# A fitted model's guesses for real and hypothetical materials (not simulated directly)

With ML-r²SCAN+rVV10, we obtain for Ga2Ba9Ge3Te12S4 (space group Pmn21, orthorhombic) an elastic constant (C66) of 18.3 GPa.
With ML-DFT-r2SCAN, we obtain for PdTa7 (space group I4/mmm, tetragonal) an elastic constant (C66) of 79.0 GPa.
With ML-DFT-r2SCAN, we obtain for Hf2Pt2Rh4C (space group I4/mmm) an elastic constant (C66) of 106.2 GPa.
Calculations on Pd4MgSr2As3 (space group P-4m2, tetragonal) with ML-DFT-r2SCAN yield an elastic constant (C66) of 22.1 GPa.
With ML-r²SCAN+rVV10, we obtain for TlLiHSbO3 (space group C2, monoclinic) an elastic constant (C66) of 13.4 GPa.
With ML-DFT-r2SCAN, we obtain for MgAg3Ru4 (space group Immm) an elastic constant (C66) of 76.6 GPa.
Calculations on GaBa5 (space group P4/mmm, tetragonal) with ML-DFT-r2SCAN yield an elastic constant (C66) of 8.2 GPa.
Calculations on Ag5AsO4Te (space group P4/nmm, tetragonal) with ML-DFT-r2SCAN yield an elastic constant (C66) of 18.7 GPa.
Calculations on C8H20N14Ni (space group P-1) with ML-r²SCAN+rVV10 yield an elastic constant (C66) of 10.7 GPa.
With ML-r²SCAN+rVV10, we obtain for C8H7O9Gd (space group P-1) an elastic constant (C66) of 21.5 GPa.
With ML-r²SCAN+rVV10, we obtain for CsGe2Br5 (space group I4/mcm, tetragonal) an elastic constant (C66) of 15.4 GPa.
With ML-DFT-r2SCAN, we obtain for RhGa2Sb4 (space group C2/m, monoclinic) an elastic constant (C66) of 36.0 GPa.